Estimates, from a fitted model

# ML-estimated melting point [K]; ML-estimated bulk modulus K [gigapascals]
CaNi 1000 49
Cs5W2Cl13 800 13
HNO3 290 14
Tl9SbS6 710 21
Cu0.8Ag0.2I 820 34
CaTlF3 1100 49
Li2O7Se2 640 32
Rb3EuCl6 (Fm-3m, #225) 990 16